Surrogate-model predictions

| Crystal | Method | Remark | Result |
|---|---|---|---|
| cubic Ca3SnO(110) covered by cubic LaH2(110) | ML-r2SCAN+rVV10 | this method failed a lab check: work of separation | interface separation energy 1.26 J m-2 |
| ε-Ni3N(10-11) covered by hexagonal AlB2(10-11) | ML-r2SCAN+rVV10 | - | interface separation energy 4.39 J m-2 |
| tetragonal MgSiAs2(100) covered by orthorhombic YSi(111) | ML-r2SCAN+rVV10 | this method failed a lab check: work of separation | interface separation energy 1.63 J m-2 |
| orthorhombic SrZnO2(001) covered by tetragonal WSi2(101) | ML-r2SCAN+rVV10 | this method failed a lab check: work of separation | interface separation energy 1.65 J m-2 |
| face-centered cubic Pt(100) covered by cubic Fe4N(100) | ML-r2SCAN+rVV10 | - | interface separation energy 6.41 J m-2 |
| tetragonal ThOS(001) covered by cubic SrN2O6(100) | ML-r2SCAN+rVV10 | - | interface separation energy 0.53 J m-2 |
| cubic YSb(100) covered by B32 LiGa(100) | ML-r2SCAN+rVV10 | - | interface separation energy 1.09 J m-2 |
| Ag(001) on LaOBr(001) (matlockite structure) | ML-r2SCAN+rVV10 | this method failed a lab check: a work of adhesion's change between two substrates | work of interfacial separation per unit area 0.43 J m-2 |
| Pm-3m ScRh3(100) on Pnma LaAsTe(001) | ML-r2SCAN+rVV10 | this method failed a lab check: work of separation | interface separation energy 2.33 J m-2 |
| WC-type ZrTe(10-10) covered by rhombohedral LiPb(11-20) | ML-r2SCAN+rVV10 | - | interface separation energy 0.54 J m-2 |
| Fm-3m NiSi2(111) on Pm-3m PrCd(111) | ML-r2SCAN+rVV10 | - | interface separation energy 2.38 J m-2 |
| tetragonal BaS3(100) covered by hexagonal PdTe(10-10) | ML-r2SCAN+rVV10 | this method failed a lab check: work of separation | interface separation energy 0.38 J m-2 |